Estimates for ideal, clean interfaces

Compound; Theory; Remark; Result
Na(110)/YAlO3(010) (orthorhombic perovskite type) stack; ML-predicted r²SCAN+rVV10; this method failed a lab check: a work of adhesion's change between two substrates; work of interfacial separation per unit area 1.8 J m-2
P4/mcc NbTe4(110) on I41/amd TbPO4(100); ML-predicted r²SCAN+rVV10; this method failed a lab check: work of separation; interface separation energy 0.3 J m-2